Estimated by a model fitted to DFT

[estimated r2SCAN+rVV10] cubic V3Si(111)/trigonal PtSe2(0001) junction: ideal work of separation = 2.72 J/m²
[estimated r2SCAN+rVV10] CrB-type TaB(111)/trigonal Tm2O2S(01-11) junction (remark: this method failed a lab check: work of separation): ideal work of separation = 1.95 J/m²
[estimated r2SCAN+rVV10] cubic TiC(100)/CsCl-type PrCd(100) junction: ideal work of separation = 2.15 J/m²
[estimated r2SCAN+rVV10] monoclinic ZrSe3(001)/cubic CsPbF3(100) junction: ideal work of separation = 0.26 J/m²